Estimated by a model fitted to DFT

* P63/mmc Hf(0001) on P6/mmm NbAu2(11-20): ML-estimated r2SCAN+rVV10 separation work 4.41 J m⁻²
* tantalum nitride (10-11) (P-62m)/zirconium disilicide (001) junction: ML-estimated r2SCAN+rVV10 separation work 2.86 J m⁻²
* SrN2O6(110)/zinc telluride (110) junction: ML-estimated r2SCAN+rVV10 separation work 0.32 J m⁻²
* HoHg(100)/titanium(III) oxide (0001) junction: ML-estimated r2SCAN+rVV10 separation work 2.95 J m⁻²
* Zr5Te4(100)/cobalt monosilicide (110) junction: ML-estimated r2SCAN+rVV10 separation work 1.35 J m⁻²
* niobium monoxide (100)/ZrNi3(10-10) junction: ML-estimated r2SCAN+rVV10 separation work 4.27 J m⁻²
* molybdenum disilicide (001)/chromium(110) junction: ML-estimated r2SCAN+rVV10 separation work 3.8 J m⁻²
* Nb3Se4(10-10)/potassium tantalate (110) junction: ML-estimated r2SCAN+rVV10 (remark: this method failed a lab check: work of separation) separation work 1.39 J m⁻²